Estimated by a model fitted to DFT

ML-estimated r2SCAN+rVV10 gives Fm-3m Pt(110) on P4/mmm MnPd(110) an interfacial work of separation of 4.2 J m-2.

ML-estimated r2SCAN+rVV10 gives the PrCd(100)/BaAl₂O₄(0001) interface (remark: this method failed a lab check: work of separation) an interfacial work of separation of 1.81 J m-2.

ML-estimated r2SCAN+rVV10 predicts that Fd-3m Ge(111) on I4/mcm TlInSe2(100) has an interfacial work of separation of 0.95 J m-2.

ML-estimated r2SCAN+rVV10 predicts that the Ta₂C(011̄1)/SbI₃(0001) interface (remark: this method failed a lab check: work of separation) has an interfacial work of separation of 1.08 J m-2.

ML-estimated r2SCAN+rVV10 gives Fm-3m HfN(100) on Pnnm PtO2(110) (remark: this method failed a lab check: work of separation) an interfacial work of separation of 5.01 J m-2.

ML-estimated r2SCAN+rVV10 gives F-43m AlP(100) on P21/c Ca3WO6(010) an interfacial work of separation of 1.68 J m-2.

ML-estimated r2SCAN+rVV10 gives the CaO₂(001)/SiO₂(001) [I4̄2d] interface an interfacial work of separation of 1.2 J m-2.

ML-estimated r2SCAN+rVV10 predicts that the Er(101̄0)/YCu₅(0001) interface has an interfacial work of separation of 3.09 J m-2.